Estimated by a model fitted to DFT

According to surrogate r2SCAN+rVV10, Pm-3m HoTl(111) on P6/mmm ScB2(10-11) has an ideal work of separation (W_sep) of 2.31 J m-2.

According to surrogate r2SCAN+rVV10, rhombohedral CaPtF₆(011̄2)/TiO₂(101) [I4₁/amd] has an ideal work of separation (W_sep) of 0.62 J m-2.

According to surrogate r2SCAN+rVV10, rhombohedral Y₂C(101̄4)/orthorhombic ScGe₂(010) has an ideal work of separation (W_sep) of 3.1 J m-2.

According to surrogate r2SCAN+rVV10, orthorhombic IrSi(010)/cubic LaZn(110) has an ideal work of separation (W_sep) of 3.08 J m-2.

According to surrogate r2SCAN+rVV10, Fm-3m Pd(100) on Pa-3 PdAs2(100) has an ideal work of separation (W_sep) of 3.14 J m-2.

According to surrogate r2SCAN+rVV10, P63/mmc WS2(0001) on Pnma MgB4(001) has an ideal work of separation (W_sep) of 0.59 J m-2.

According to surrogate r2SCAN+rVV10, bcc Na(110)/trigonal SiO₂(101̄1) (remark: this method failed a lab check: work of separation) has an ideal work of separation (W_sep) of 2.37 J m-2.

At the surrogate r2SCAN+rVV10 level, hexagonal Zr₃Al₃C₅(0001)/bcc W(111) shows an ideal work of separation (W_sep) of 3.26 J m-2.

According to surrogate r2SCAN+rVV10, B2 TiTc(100)/kesterite Cu₂ZnSnS₄(001) (remark: this method failed a lab check: work of separation) has an ideal work of separation (W_sep) of 3.3 J m-2.

According to surrogate r2SCAN+rVV10, ferroelectric orthorhombic HfO₂(100)/orthorhombic Ca₂Ge(001) has an ideal work of separation (W_sep) of 1.28 J m-2.

According to surrogate r2SCAN+rVV10, Cmc21 WP2(111) on Fd-3m LiZn(111) has an ideal work of separation (W_sep) of 1.77 J m-2.

According to surrogate r2SCAN+rVV10, bcc Nb(111)/rock-salt MgO(100) (remark: this method failed a lab check: work of separation) has an ideal work of separation (W_sep) of 0.97 J m-2.

At the surrogate r2SCAN+rVV10 level, Ru(0001) on BeAl2O4(101) (olivine structure) (remark: this method failed a lab check: a work of adhesion's change between two substrates) shows a separation work of 1.48 J m-2.

At the surrogate r2SCAN+rVV10 level, P63/mmc LaSeF(10-12) on Pnma BaCu2Se2(100) shows an ideal work of separation (W_sep) of 1.51 J m-2.

At the surrogate r2SCAN+rVV10 level, cubic MgPd(100)/hexagonal Mg(101̄1) shows an ideal work of separation (W_sep) of 3.33 J m-2.

At the surrogate r2SCAN+rVV10 level, hexagonal MoTe₂(0001)/matlockite-type PbBrF(001) shows an ideal work of separation (W_sep) of 0.26 J m-2.

At the surrogate r2SCAN+rVV10 level, trirutile ZnSb₂O₆(100)/orthorhombic RuSb₂(110) shows an ideal work of separation (W_sep) of 0.76 J m-2.

According to surrogate r2SCAN+rVV10, C15 LuIr₂(111)/orthorhombic Fe₃C(010) has an ideal work of separation (W_sep) of 5.1 J m-2.

According to surrogate r2SCAN+rVV10, tetragonal MoSi₂(101)/hexagonal NdGa₂(101̄1) has an ideal work of separation (W_sep) of 2.51 J m-2.

At the surrogate r2SCAN+rVV10 level, trigonal TiTe₂(0001)/rhombohedral RbTmS₂(101̄4) (remark: this method failed a lab check: work of separation) shows an ideal work of separation (W_sep) of 0.31 J m-2.

At the surrogate r2SCAN+rVV10 level, cubic SiGe(110)/tetragonal CuInS₂(103) shows an ideal work of separation (W_sep) of 1.72 J m-2.

At the surrogate r2SCAN+rVV10 level, tetragonal TiAl₃(101)/tetragonal Hf₅Te₄(110) shows an ideal work of separation (W_sep) of 1.65 J m-2.

According to surrogate r2SCAN+rVV10, fcc Pd(111)/rock-salt GdSb(100) has an ideal work of separation (W_sep) of 3.15 J m-2.

At the surrogate r2SCAN+rVV10 level, Ta(110) on Al-ended AlB2(0001) (aluminium diboride structure) (remark: this method has passed no lab check, and failed one on pairs that react) shows a separation work of 4.55 J m-2.

At the surrogate r2SCAN+rVV10 level, Fm-3m Cu(110) on C2/c CaAl4O7(100) (remark: this method failed a lab check: work of separation) shows an ideal work of separation (W_sep) of 0.86 J m-2.

At the surrogate r2SCAN+rVV10 level, Sb(0001) on top of ζ-Fe2N-type V₂C(110) (remark: this method has passed no lab check, and failed one on pairs that react) shows a separation work of 2.03 J m-2.

According to surrogate r2SCAN+rVV10, TiSi₂(010) [Cmcm]/rhombohedral BaTiF₆(112̄0) (remark: this method failed a lab check: work of separation) has an ideal work of separation (W_sep) of 1.04 J m-2.

According to surrogate r2SCAN+rVV10, Pnma TiSi(001) on C2/c Ta2O5(100) (remark: this method failed a lab check: work of separation) has an ideal work of separation (W_sep) of 1.15 J m-2.

According to surrogate r2SCAN+rVV10, hexagonal Nb₃S₄(112̄0)/orthorhombic Ag₂BaSnS₄(010) (remark: this method failed a lab check: work of separation) has an ideal work of separation (W_sep) of 0.68 J m-2.

At the surrogate r2SCAN+rVV10 level, I41md NbAs(103) on P63/mmc Nb2GaC(0001) shows an ideal work of separation (W_sep) of 3.83 J m-2.

At the surrogate r2SCAN+rVV10 level, cubic ZrRh₃(100)/hexagonal Co(101̄0) shows an ideal work of separation (W_sep) of 4.32 J m-2.

At the surrogate r2SCAN+rVV10 level, rhombohedral PdCoO₂(011̄5)/foordite SnNb₂O₆(100) (remark: this method failed a lab check: work of separation) shows an ideal work of separation (W_sep) of 1.02 J m-2.